Estimated by a model fitted to DFT

formula	functional	ideal work of separation [J m⁻²]
cubic MgPd(100)/hexagonal YGa2(10-11) junction	ML-predicted r2SCAN+rVV10	2.89